Surrogate-model predictions

| formula | space group | system | functional | result |
|---|---|---|---|---|
| HfZrO4 | Pc | Be on the Zr sublattice and C on the O sublattice side by side, an ordered alloy | surrogate HSE06 | energy gain upon Be_Zr(-2) + C_O(+2) → Be_Zr–C_O(0) 2.7 eV |
| β-Si3N4 | - | iron replacing a silicon atom paired with phosphorus replacing a silicon atom | ML-HSE06 | binding energy (positive if they attract) (Fe_Si(-2) + P_Si(-1) → Fe_Si–P_Si(-3)) -0.21 eV |
| cubic diamond (C) | - | O on C's site next to interstitial Fe | surrogate HSE06 | binding energy when E_F lies at mid-gap 3.39 eV |
| 3C-SiC | - | O_C-N_i complex | ML-estimated HSE06 | binding energy associated with O_C(+2) + N_i(-1) → O_C–N_i(+1) 2.8 eV |
| elemental silicon | - | complex of an interstitial vanadium atom and an interstitial H atom | estimated HSE06 | binding energy E_b for H_i^× + vanadium_i^• -> (H_i-vanadium_i)^• (positive = bound) 1.86 eV |
| β-Ga2O3 | C2/m | B in place of one Ga atom next to Fe in place of one Ga atom | estimated HSE06 | pair binding energy (B_Ga(0) + Fe_Ga(0) → B_Ga–Fe_Ga(0)) 0.08 eV |
| rock-salt MgO | - | substitutional Ti on the Mg site in the first coordination shell of C at an interstitial site | estimated HSE06 | energy lowering upon pairing, Ti_Mg(+1) + C_i(+1) → Ti_Mg–C_i(+2) 0.65 eV |
| tetragonal rutile SnO2 | - | La on Sn's site next to interstitial H | ML-estimated HSE06 | binding energy for all-neutral constituents 2.91 eV |
| zinc-blende AlAs | F-43m | W at an Al site paired with interstitial Fe | ML-HSE06 | binding energy associated with W_Al(0) + Fe_i(0) → W_Al–Fe_i(0) 0.57 eV |
| hexagonal GaN | - | Re on the Ga sublattice in the first coordination shell of the Y-on-Ga substitution | ML-estimated HSE06 | energy lowering upon pairing, Re_Ga(+1) + Y_Ga(0) → Re_Ga–Y_Ga(+1) 0.22 eV |
| InGaZnO4 | P2/m | nearest-neighbour pair of substitutional Ba on the Zn site and a vacancy left by a missing Zn atom, an ordered alloy | ML-HSE06 | pair binding energy at total charge -1 0.99 eV |
| rutile GeO2 | - | Ba on the Ge site beside As in place of one O atom | ML-HSE06 | binding energy (positive if they attract) (between neutral defects) 2.68 eV |